These calculated values have been blurred a little, so none is exact

* 4H-SiC, Sc substituting for Si next to a vacancy on the Si site: approximate HSE06 (remark: Sc_Si–v_Si(-1) can rearrange into a lower defect; Sc_Si–v_Si(-2) can rearrange into a lower defect; Sc_Si–v_Si can rearrange into a lower defect) charge transition level (-1/-2) below the conduction band minimum 1.15 eV
* monoclinic ZrO2, 1NN complex of F at a site normally held by O with a single La atom replacing Zr: approximate HSE06 (remark: the host may rearrange around F_O–La_Zr(+2)) transition level above valence band (+2/+1) 0.4 eV